According to ML-r2SCAN+rVV10, with PBEsol+U's ε∞, Ce3Mn2SbSeS7 (Pm) has an ε(0) of 29.5. At the ML-r2SCAN level, AgYSrSe2S (No. 63) shows an ε(0) of 16.3. At the ML-RPBE level, a (111)-oriented ReAgTa2 surface (No. 225) shows a H adsorption energy (RPBE) of -0.66 eV. According to ML-r2SCAN, a (100)-oriented Ni25Zr4Dy2Pr3B6 surface (No. 123) has a work function φ of 3.80 eV.